Read every value below as a machine-learned estimate of what the stated method would give, not as a calculation or measurement. Some random noise has been added.

[ML-predicted HSE06] The defect binding energy (pair and separate parts all uncharged, positive means bound) for the nearest-neighbour pair of substitutional P on the Si site and substitutional Zn on the Si site in β-Si3N4 is about 5.13 eV.
With exchange and correlation described by ML-predicted r2SCAN, the segregation energy (negative when the best interface site is more stable than a site inside the semiconductor) for substitutional Be sitting between the ScGe film and the Ge(001) surface (remark: an idealized interface) is -2.0 eV.
The defect-defect binding energy for silicon with a single Ti atom replacing Si sitting right next to interstitial Pd (remark: all defects neutral), according to ML-predicted HSE06, is about 2.0 eV.
Next is an interstitial Ru atom immediately neighbouring a vacant Be site in wurtzite BeO, where ML-predicted HSE06 puts the neutral complex binding energy at 11.0 eV.
The segregation energy obtained with ML-predicted r2SCAN for an interface between amorphous Ta0.6Si0.4O2.3 and Si(001) containing the Cu_i defect (remark: an idealized interface; a learned potential made the glass) is about 0.1 eV.
Note on interstitial Ru in the interfacial region of YS (relaxed from COD 1539528)/Si(111) (remark: an idealized interface): segregation energy per atom (most stable interface position minus a position inside the semiconductor) with ML-predicted r2SCAN is -1.0 eV.
Within the ML-predicted HSE06 approximation, the binding energy (cost of moving the two defects far apart, all species neutral) for an extra O atom between lattice sites next to the Fe-on-Si substitution in silicon takes the value 0.31 eV.
If you need the work of separation after relaxation for the interface between Pt(111) and rock salt-type MgO(110) containing B impurities at 9.2e14 cm⁻² (remark: this method failed a lab check: a work of adhesion's change between two substrates), ML-predicted r2SCAN+rVV10 gives 3.0 J/m².
Going by ML-predicted r2SCAN, the relaxed separation work (lower of the values for leaving the impurity on the film or on the substrate) for RuAl(110)/CrB-type TaB(111) with F at a dose of 3.9e14 cm^-2 between film and substrate (remark: not checked against measurements) should be 2.03 J/m2.
System: the Mn interstitial and B at an interstitial site side by side in SnO; functional: ML-predicted HSE06; neutral-state binding energy: 0.17 eV.
ML-predicted HSE06 predicts the defect-pair binding energy (all species neutral, positive for attraction) for the nearest-neighbour pair of Sn at a site normally held by Zn and interstitial Hf in wurtzite ZnO to be about -0.08 eV.
For the work of separation for In(101) bonded to Sr-ended cubic perovskite-type SrMoO3(001) with Al at 0.38 monolayer coverage in between (remark: this method has passed no lab check, and failed one on pairs that react), the ML-predicted r2SCAN+rVV10 value is 1.4 J/m2.
Checked the ML-predicted r2SCAN+rVV10 work of separation (relaxed, with the impurity staying on whichever surface gives the lower energy) for an overlayer of Al3Sc(111) on B-ended HfB2(0001) (aluminium diboride structure) with Cr at 4.5 atoms per nm² at the buried interface (remark: this method has passed no lab check, and failed one on pairs that react) and got about 3.6 J/m².
The pair binding energy (energy of the isolated neutral defects minus that of the neutral pair) obtained with ML-predicted HSE06 for the 1NN complex of a vacancy left by a missing C atom with the Mo_Si substitutional defect in 4H-SiC is about 3.0 eV.
In the case of an interstitial Sc atom at the interface that Si(001) forms with TaPt2 (remark: an idealized interface), the interfacial dopant segregation energy from ML-predicted r2SCAN is about -2.4 eV.
When a complex of one vacancy and one Al and one In on adjoining lattice sites in Ge is treated with ML-predicted HSE06, the total neutral-cluster binding energy is 1.87 eV.
In the ML-predicted r2SCAN description of B-ended aluminium diboride-type ZrB2(0001) covered first with Al at an areal density of 6.6 nm^-2 and then with Al(111) (remark: not checked against measurements), the relaxed work of separation (cost per unit area of detaching the film, with the impurity on the more favourable face) is 1.7 J/m2.
